Machine-learning estimates, not calculations

Task: estimate the ML-HSE06 result for a nearest-neighbor pair of a Cu_i interstitial and a Ti_Zr substitution in Hf0.5Zr0.5O2 in hafnia's polar orthorhombic form, with Hf and Zr in alternate (001) planes.
Answer: pair binding energy at total charge -3 0.19 eV

Task: estimate the ML-HSE06 result for a single Mn interstitial with As on the Si sublattice as its nearest neighbour in beta-Si3N4 (P63/m).
Answer: binding energy when E_F lies at the valence band's top -1.54 eV